Surrogate-model predictions for known or invented materials (not first-principles results).

Calculations on CaHfPd4Al2 in P4/mmm with ML-r2SCAN meta-GGA yield a plasma frequency of 5.17 eV.

With ML-r2SCAN meta-GGA, we obtain for Cr3Ni6Sn14Ir13 in P3m1 a plasma frequency of 2.38 eV.